Surrogate-model predictions

1. LaRh2(111) (Fd-3m) deposited on silicon(110) (Fd-3m): estimated r2SCAN+rVV10 (remark: this method failed a lab check: work of separation) ideal work of separation 2.9 J m⁻²
2. yttrium nitride (100) (Fm-3m) deposited on lead telluride (100) (Fm-3m): estimated r2SCAN+rVV10 ideal work of separation 0.6 J m⁻²